Formula	Space group	System	Theory	Remark	Result
SrZrO3 (010) (Pnma)/ZnSiO3 (110) (C2/c)	-	-	ML-r2SCAN+rVV10	this method failed a lab check	ideal work of separation (W_sep) 1.36 J/m^2
sulvanite-type copper tantalum telluride	-	Li at an interstitial site (Li_i)	ML-hybrid DFT (HSE06)	further charges may be stable	ε(+1/0) − E_v 1.53 eV
AlGaAs (Al fraction 0.125)/GaAsP (P fraction 0.4375) heterostructure grown on Ge(110)	-	-	ML-HSE06 + SOC	this method failed a lab check	valence-band edge of Al0.125Ga0.875As above that of GaAs0.5625P0.4375 0.07 eV
ZrS2 monolayer/PtTe interface	-	-	ML-r2SCAN+rVV10 with HSE06 band edges	this method failed a lab check	barrier height Φ_Bn 0.29 eV
TiCu18PdPt5Au3	P4/mmm	(001) surface	ML-BEEF-vdW, on RPBE's structures	-	ΔE_CO* (BEEF-vdW) -0.78 eV
bilayer of NbGeTe5	-	-	ML-r2SCAN+rVV10	this method failed a lab check	work of adhesion (W_ad) 0.337 J/m^2
KLuH2	C2	-	ML-r2SCAN+rVV10	-	estimated E_g 0.17 eV
triclinic C12F16Br2O2	P-1	-	ML-r2SCAN+rVV10	-	electron effective mass 5.4 m0
HfNi9Ti2	R-3m	neutral Ti vacancy, Ti-rich	ML-DFT (r2SCAN)	-	E_f 3.26 eV
LaHfTaN3	P21/m	(10-2) surface	an ML model of the study of adsorption in HSE06+D4 (starting from r2SCAN's structures)	-	E_ads(H) from HSE06+D4 -1.15 eV
Zr48IrGa15	P1	-	ML-DFT (r2SCAN)	-	shear modulus G 47.3 GPa
rhombohedral LaBi7Sc8O24	R3	-	ML-DFT (r2SCAN)	-	ε(0) 38.8
Zn4Si2O7(OF)2·F2O	Imm2	-	ML-DFT (r2SCAN)	-	estimated E_g 2.96 eV
PtAs2 (100) (Pa-3)/K2S (111) (Fm-3m)	-	-	ML-r2SCAN+rVV10	this method failed a lab check	ideal work of separation (W_sep) 0.37 J/m^2
AlPSb (Sb fraction 0.4375)/AlGaP (Al fraction 0.25) heterostructure grown on InP(110)	-	-	ML-HSE06 + SOC	this method failed a lab check	conduction-band edge of Al0.25Ga0.75P above that of AlP0.5625Sb0.4375 -0.32 eV
PbTiO3/KTa0.5Nb0.5O3 heterostructure grown on SrTiO3(001)	-	-	an ML model of a dielectric-dependent hybrid + SOC	this method failed a lab check	valence-band edge of PbTiO3 above that of KTa0.5Nb0.5O3 1.24 eV
a-In0.49Ge0.34Zn0.17O1.585	-	-	ML-DFT (r2SCAN)	a learned potential made the glass	total dielectric constant (electronic + ionic) 13.0
AlTi4N3 (0001) (P6_3/mmc)/LaH2 (111) (Fm-3m)	-	-	ML-r2SCAN+rVV10	this method failed a lab check	ideal work of separation (W_sep) 2.55 J/m^2
monoclinic strontium diarsenate (Sr2As2O7)	C2/m	(011) surface plane	ML-DFT (r2SCAN)	-	specific surface energy 0.61 J/m^2
Tl (0001) on top of YVO4 (110)	-	-	ML-r2SCAN+rVV10	this method failed a lab check	separation work 0.40 J/m^2
a-Ge36Se23Si8Te33	-	-	ML-r2SCAN+D3	a learned potential made the glass	per-atom formation energy -0.05 eV per atom
Ga5As3Se3	Pmm2	(010) surface	ML-DFT (r2SCAN)	-	specific surface energy 0.58 J/m^2
rhombohedral ordered CdSe0.25S0.75	R3m	H at an interstitial site (H_i)	ML-hybrid DFT (HSE06)	further charges may be stable	ε(+1/0) − E_v 1.70 eV
monoclinic ordered Si1.5Ge1.5Bi7	Cm	-	ML-DFT (r2SCAN)	-	formation enthalpy 0.11 eV per atom